Estimates, from a fitted model

Columns: ML-estimated band gap [eV]; ML-estimated Debye temperature [kelvin]; ML-estimated highest optical phonon frequency [cm⁻¹]; ML-estimated formation enthalpy [eV/atom]
Sm2Mn(SeS)2: 1.8, 238, 290, -1.87
rubidium tantalum silver oxide (Rb$_2$TaAgO$_4$): 3.3, 197, 830, -2.11
YV2IO9 (Pbcm): 2.8, 348, 980, -2.32
tin bismuth sulfide (SnBi$_4$S$_7$): 0.8, 204, 290, -0.36
GaAgSeS: 2.2, 221, 350, -0.57
Ba0.6Sr2.4SnSb2Se8: 1.0, 196, 240, -1.14
Er(GaS2)3: 2.8, 286, 400, -1.29
CuI$_{0.9}$Te$_{0.1}$: 2.6, 165, 160, -0.30
CuSiAsSe: 1.7, 285, 450, -0.27
aluminum gallium phosphide (Al$_{0.48}$Ga$_{0.52}$P): 2.4, 470, 440, -0.65
EuBr$_{0.02}$I$_{1.98}$: 3.2, 127, 120, -1.90
indium gallium phosphide (In$_{0.72}$Ga$_{0.28}$P): 1.7, 333, 350, -0.39
BaSi(GaO$_3$)$_2$: 5.2, 465, 1000, -2.81
Na0.75TbAg0.25S2 (R-3m): 2.8, 269, 290, -1.93
barium samarium silver sulfide (BaSmAgS$_3$): 2.5, 249, 270, -1.86
cobalt indium selenide (CoIn$_2$Se$_4$) (Fddd): 1.3, 193, 250, -0.56